Properties predicted by machine learning for real and hypothetical materials (not simulated directly).

ML-r2SCAN run on NbFe5In [P4/mmm] finished: σ_abs/V for a small spherical nanoparticle in water at λ = 700–1350 nm = 4.1 μm²/μm³